Values estimated by a neural network for real and hypothetical materials (not first-principles results)

formula  symmetry  method  remark  result
amorphous ZrO2 covered by crystalline Zr3Nb  -  ML-r2SCAN  a learned potential made the glass; this method failed a lab check  effective workfunction Φ_eff 3.60 eV
Mg2Am3As3O14  R-3m  ML-r2SCAN  -  valence-band hole effective mass 11.6 m_e
Ti6PdBi  Pm-3  ML-r2SCAN  -  room-temperature resistivity 96 μΩ cm
amorphous HfO2 covered by largely disordered CaPt  -  ML-r2SCAN  a learned potential made the glass; this method failed a lab check  effective workfunction Φ_eff 3.49 eV
iron(III) vanadate  I4_1/amd, #141  ML-r2SCAN  -  clamped-ion permittivity ε∞ computed with the r2SCAN functional 6.36
C34H32N4O8Zn2  P-1  ML-HSE06  -  predicted band gap 3.83 eV
Al3HfN4  Pm-3m, #221  ML-r2SCAN  -  predicted band gap 0.00 eV
Hf4C (0001)  P-3m1, #164  ML-r2SCAN  -  E_vac − EF 4.50 eV